Mn2Ni2Sn3 (101) surface [No. 62] by ML-RPBE => energy of hydrogen adsorption with the revised Perdew–Burke–Ernzerhof (RPBE) functional -0.46 eV
Pr2V2I [P63/mmc], (0001) surface by ML-RPBE => energy of oxygen adsorption with the revised Perdew–Burke–Ernzerhof (RPBE) functional -2.39 eV
NaAuThTe3 [Cmcm], (130) surface by ML-BEEF-vdW, on RPBE's structures => energy of adsorption Ead of nitrogen at the BEEF-vdW level 0.89 eV
SrSc2O4 (strontium scandate) [No. 62], (121)-oriented surface by an ML model of the study of adsorption in HSE06+D4 (starting from r2SCAN's structures) => HSE06+D4 adsorption energy of hydrogen 0.49 eV
Ta5Ga3 [I4/mcm], (213) surface by ML-RPBE => energy of oxygen adsorption with the revised Perdew–Burke–Ernzerhof (RPBE) functional -2.68 eV
Fe5Ga2Ge (100) surface [No. 139] by an ML model of the study of adsorption in HSE06+D4 (starting from r2SCAN's structures) => HSE06+D4 adsorption energy of nitrogen -0.99 eV
C9H16O [P31], (10-10) surface by ML-RPBE => energy of hydrogen adsorption with the revised Perdew–Burke–Ernzerhof (RPBE) functional 0.92 eV
MnAuGe (231) surface [No. 46] by ML-r²SCAN => adsorption energy E_ads of O at the r2SCAN level 0.05 eV
NbRu6Al5 (001) surface [No. 71] by ML-RPBE => energy of hydrogen adsorption with the revised Perdew–Burke–Ernzerhof (RPBE) functional -0.57 eV
YFeZn (001) surface [No. 129] by ML-RPBE => energy of nitrogen adsorption with the revised Perdew–Burke–Ernzerhof (RPBE) functional -1.44 eV
TiHf3Si4 [Pm], (012) surface by ML-RPBE => energy of adsorption of CO (GGA-RPBE) -1.17 eV
ErSc3CN3 (100) surface [No. 221] by ML-r²SCAN => CO adsorption energy (r2SCAN) -2.33 eV
SrPt3Bi2 (201) surface [No. 12] by ML-RPBE => energy of hydrogen adsorption with the revised Perdew–Burke–Ernzerhof (RPBE) functional -0.22 eV
Hf2ZrC2N (001) surface [No. 129] by ML-RPBE => energy of oxygen adsorption with the revised Perdew–Burke–Ernzerhof (RPBE) functional 0.25 eV
Pt2In (610) surface [No. 51] by an ML model of the study of adsorption in HSE06 (starting from r2SCAN+rVV10's structures) => hydrogen adsorption energy calculated with the HSE06 hybrid functional -0.75 eV
CdZn3Se4 [P-43m], (100) surface by an ML model of the study of adsorption in HSE06 (starting from r2SCAN+rVV10's structures) => sulfur adsorption energy calculated with the HSE06 hybrid functional 0.90 eV
Ir3Ge (111) surface [No. 221] by an ML model of the study of adsorption in HSE06 (starting from r2SCAN's structures) => hydrogen adsorption energy calculated with the HSE06 hybrid functional -0.73 eV
TiMnVZn9Pd24W (10-14) surface [No. 160] by an ML model of the study of adsorption in HSE06+D4 (starting from r2SCAN's structures) => HSE06+D4 adsorption energy of oxygen -1.02 eV
Ti12Fe23ReSi4 [P-4], (100) surface by ML-r²SCAN => adsorption energy E_ads of N at the r2SCAN level -2.60 eV
Ni2Ga2P (01-12) surface [No. 164] by an ML model of the study of adsorption in HSE06+D4 (starting from r2SCAN's structures) => HSE06+D4 adsorption energy of oxygen 0.26 eV
Ba3SiO5 (tribarium silicate) [No. 140], (100)-oriented surface by ML-RPBE => energy of hydrogen adsorption with the revised Perdew–Burke–Ernzerhof (RPBE) functional -0.18 eV
CuZnSnO4 (110) surface [No. 20] by an ML model of the study of adsorption in HSE06+D4 (starting from r2SCAN's structures) => HSE06+D4 adsorption energy of fluorine 0.93 eV
Sc2Y2S3 [C2/m], (111) surface by ML-r²SCAN => adsorption energy E_ads of S at the r2SCAN level -3.60 eV
Tm3AsS2 [Immm], (112) surface by ML-r²SCAN => adsorption energy E_ads of O at the r2SCAN level -1.31 eV